Rough figures, taken from calculations and perturbed at random

formula & case & method & binding energy (positive if they attract) (Fermi level at mid-gap) [eV] \\
\hline
monoclinic zirconia & $\mathrm{Ti_{Zr}}$-$\mathrm{O_{i}}$ pair & approximate hybrid DFT (HSE06) & 0.34 \\